# Values estimated by a neural network (not first-principles results)

- Ca5Al2Sn (I4/mcm): ML-r²SCAN plasma frequency 2.19 eV
- TaMoN deposited on Si(110): ML-r2SCAN with HSE06 band edges (remark: this method failed a lab check) electron barrier 0.49 eV
- La₃CuGeSe₇ (No. 173), Zr on the La site (Zr_La): ML-HSE06 (remark: further charges may be stable) transition level above valence band (+1/0) 1.66 eV
- ZnMg₃GaRuO₈ (No. 160): ML-r2SCAN+U formation energy -2.17 eV per atom
- BaPdSb (No. 109), (110) slab: ML-r²SCAN work function 3.43 eV
- Zn(101̄0) contact to ML ZrNCl: ML-r2SCAN+rVV10 unrelaxed work of separation 0.29 J/m²
- Ag₂ScSbO₅ (No. 5): ML-r2SCAN+rVV10 electron effective mass 0.43 electron masses
- Al2CuAgS4 (C2/c): ML-r²SCAN electron effective mass 0.30 electron masses
- TiFe₂Pd₅Se₄O₅ (No. 38): ML-r2SCAN+rVV10 formation energy -1.04 eV per atom
- monolayer PtS2 on TiS2: ML-r2SCAN+rVV10 unrelaxed work of separation 0.26 J/m²
- Y₂SiO₅(101̄) [C2/c]/Ag₃PS₄(100) [Pmn2₁] interface: ML-r2SCAN+rVV10 (remark: this method failed a lab check) work of separation 0.65 J/m²
- HfFeIr₂ (No. 58): ML-r²SCAN shear modulus 89 GPa